Machine-learning estimates, not calculations

formula & space group & case & theory & remark & result \\
\hline
SiC & F-43m & Sn_Si + V_Si complex [+2], 3C & ML-estimated r2SCAN & - & hopping barrier for long-range diffusion 6.86 eV \\
polar orthorhombic HfO2 & - & interstitial B atoms carrying total charge +1 & ML-estimated HSE06 & - & migration barrier 1.3 eV \\
α-Al2O3 & - & H_i defect and one Si atom in place of a host O atom side by side & ML-estimated HSE06 & shallow levels aren't counted & +3/+1 level, VBM-referenced 2.6 eV \\